## tetragonal AlGaAs2(112) [zincblende (110)] with a cubic HfRu(110) overlayer
ML-r2SCAN+rVV10 with HSE06 band edges results
remark: this method failed a lab check
electron barrier: 0.62 eV

## Mg4Ga14Ag15Sn6 (C2/m)
ML-DFT (r2SCAN) results
predicted band gap: 0.00 eV

## amorphous Si27Ge13Se45Te15
ML-DFT (r2SCAN) results
remark: a learned potential made the glass
static dielectric constant: 8.8

## amorphous Al57B18Y14Ga11
ML-DFT (r2SCAN) results
remark: a learned potential made the glass
formation energy: -0.13 eV/atom

## melt-quenched amorphous Ge21Se47Te32
ML-r2SCAN+D3 results
remark: a learned potential made the glass
formation energy: -0.06 eV/atom

## WDyN3 (Pna21, orthorhombic)
ML-r2SCAN, quasi-harmonic to first order results
mean linear thermal expansion at 300 K by r2SCAN: 6.8 10⁻⁶/K

## MnMo (Pmma, orthorhombic), neutral molybdenum vacancy (V_Mo), Mo-rich chemical potentials
ML-DFT (r2SCAN) results
defect formation energy: 2.21 eV

## ZrPdAu (I4mm), neutral Zr vacancy, Zr-rich
ML-DFT (r2SCAN) results
defect formation energy: 3.58 eV

## melt-quenched amorphous Al0.9Sc0.05Ga0.03Sr0.02O1.49
an ML model of a learned potential results
density: 3.08 g/cm³

## SiGe (Ge content 31.25%)/SiGe (Ge content 34.375%) heterojunction grown on Si0.875Ge0.125(001)
ML-HSE06+SOC results
remark: this method failed a lab check
electron barrier from the first layer into the second: 0.02 eV

## Fd-3m La2Hf2O7(110) on Pnma Sr2Si(100)
ML-r2SCAN+rVV10 results
remark: this method failed a lab check
work of separation: 0.91 J/m²

## Cd/AlAs(001) stack
ML-DFT (r2SCAN) results
interface energy: 0.66 J/m²

## (110) Co2Hg2O7 surface (Fd-3m, cubic)
ML-DFT (r2SCAN) results
surface energy: 0.86 J/m2

## LiCeScSe4 (R3m)
ML-r2SCAN+rVV10 results
mean electron mass: 27.6 m_e

## (100) HfTiO4 surface (Immm, orthorhombic)
ML-DFT (r2SCAN) results
surface energy: 0.90 J/m2

## Sr3Fe5P10Pb2O35 (P1, triclinic)
ML-r2SCAN+U results
hole mass: 44 m_e

## melt-quenched amorphous Ta0.63B0.25Si0.12O2.19
ML-DFT (r2SCAN) results
remark: a learned potential made the glass
static dielectric constant: 12.2

## Li5Ca4Mg6Si5Mo4 (Amm2, orthorhombic)
ML-DFT (r2SCAN) results
bulk modulus: 55 GPa

## Ca2ScAlSe5 (Cmc21), Sc on Ca's site
ML-hybrid DFT (HSE06) results
remark: further charges may be stable
transition level above valence band (+1/0): 2.22 eV

## C14H6AgN7O3 (Cm, monoclinic)
ML-r2SCAN+rVV10 results
shear modulus: 5.9 GPa

## RuBaNaH6 (F-43m, cubic)
ML-hybrid DFT (HSE06) results
predicted band gap: 2.02 eV

## NaKGe2O5 (P21/c, monoclinic)
ML-DFT (r2SCAN) results
electronic permittivity: 2.68

## cubic V2ZrO7 (Pa-3, cubic), neutral oxygen vacancy (Vac_O), O-rich chemical potentials
ML-r2SCAN+U results
defect formation energy: 4.68 eV

## hexagonal NiSb(0001)/cubic Nb3Pt(100)
ML-r2SCAN+rVV10 results
remark: this method failed a lab check
work of separation: 4.23 J/m²

## MnYBa2S5 (P21/c, monoclinic)
ML-r2SCAN and r2SCAN+rVV10 results
static permittivity: 15.8

## BeHg2Te3 (Cmc21, orthorhombic), nitrogen at the tellurium position (N_Te), growth conditions most conducive to defect formation
ML-r2SCAN+rVV10 with HSE06 band edges results
remark: further charges may be stable
formation energy with Fermi level in mid gap: 3.19 eV

## ScPd3/AlP(110) stack
ML-DFT (r2SCAN) results
interface energy: 0.50 J/m²

## Cu10In7Ac2 (Pmmm, orthorhombic)
ML-r2SCAN+rVV10 results
bulk modulus: 92 GPa

## Na3YP2S8 (C2/c, monoclinic), T = 300 K
ML-DFT (r2SCAN) results
isotopically pure lattice thermal conductivity: 0.59 W/(m K)

## (11-20) InNaS2 surface (R-3m, rhombohedral)
ML-DFT (r2SCAN) results
ionization energy: 5.66 eV

## α-FeSi2 on Ga2AsP(001)
ML-DFT (r2SCAN) results
interface energy: 1.79 J/m²

## (211) InPtNi4 surface (F-43m, cubic)
an ML model of the study of adsorption in HSE06 (starting from r2SCAN's structures) results
adsorption energy of OH by HSE06: -0.19 eV